Machine-learning estimates, not calculations

When a complex of cadmium in place of one hafnium atom and an extra, interstitial oxygen atom in monoclinic HfO2 (P21/c) is calculated with ML-estimated HSE06, the pair binding energy (Cd_Hf(0) + O_i(0) → Cd_Hf–O_i(0)) is 1.38 eV.

When a nearest-neighbor pair of N substituting for C and K in place of one C atom in 4H-SiC is calculated with estimated HSE06 (remark: shallow levels aren't counted), the +1/0 ionization level above the VBM is 1.11 eV.